These calculated values have been blurred a little, so none is exact.

Within the approximate r2SCAN+rVV10 with HSE06 band edges approximation, the electron barrier from Mo0.5W0.5Te2 into ZrSe2 for a vertical ZrSe2/Mo0.5W0.5Te2 heterostructure of monolayers (remark: unreliable, as it has next to no gap) takes the value -1.50 eV.
If approximate r2SCAN+rVV10 with HSE06 band edges is used for P63/mmc WSe2(0001) on F-43m LiAlGe(110), the resulting electron barrier from LiAlGe into WSe2 is -0.2 eV.
Approximate HSE06 hybrid DFT predicts the dopant energy at the interface relative to that in bulk In0.5Al0.5As for Sb incorporated on the As sublattice at the In0.5Al0.5As-on-In0.5Ga0.5As(001) interface (1.44×10¹⁴/cm²) to be about -0.11 eV.
Approximate HSE06 hybrid DFT predicts the migration barrier in the (0 0 1) plane for Ta migration by the interstitial mechanism in AlN (P63mc, wurtzite, charge +2, unpaired electrons: 1) to be about 1.5 eV.
For reference, the approximate HSE06 with spin–orbit coupling electron barrier from AlSb into Hg0.1875Cd0.8125Se for the AlSb/Hg0.1875Cd0.8125Se heterojunction (substrate: GaSb(110)) (remark: this method failed a lab check: barrier for electrons) is about -1.33 eV.
The entry for C incorporated on the N sublattice at the In0.25Ga0.75N-on-GaN(0001) interface (2.85×10¹⁴/cm²) records the approximate HSE06 hybrid DFT energy for N-site substitution in the GaN interior with respect to the main interfacial site as about 0.2 eV.
Approximate HSE06 hybrid DFT puts the metastable charge-state transition level (+2/+1) referenced to the VBM for a complex of Sn substituting for Ga and the Zn vacancy in indium gallium zinc oxide InGaZnO4 (P2/m, no. 10, ordered alloy phase) (remark: the host may rearrange around Sn_Ga–v_Zn(+2); a lower state of Sn_Ga–v_Zn(+2) may be missing) at about 0.41 eV.
Next is the GaN/Al0.1875Ga0.8125N heterojunction (substrate: ZnO(0001)) (remark: this method failed a lab check: barrier for holes), where approximate HSE06 with spin–orbit coupling puts the hole barrier from GaN into Al0.1875Ga0.8125N at -0.07 eV.
Within approximate r2SCAN meta-GGA, the dopant energy at the interface relative to that in bulk GaAs for Al_Ga or Al_In at the In0.5Ga0.5P/GaAs(001) interface (0.78×10¹⁴/cm²) comes to -0.2 eV.
Estimated hole barrier from BaTiO3 into NbBO4 for the R3m BaTiO3 (11-20)/I4_1/amd NbBO4 (100) heterojunction (approximate r2SCAN+rVV10 with HSE06 band edges): -1.0 eV.
Q: What is the approximate r2SCAN meta-GGA migration energy along at least the [1 2 -1] direction for diffusion of the F_O-V_O complex in rhombohedral TaLiO3 (1+ charge state)? A: 1.84 eV.
